Estimates from a network trained on simulations for materials that may not exist.

| formula | space group | theory | plasma frequency [eV] |
|---|---|---|---|
| La2Rh4GaSi3 | P-4m2 | ML-DFT-r2SCAN | 3.9 |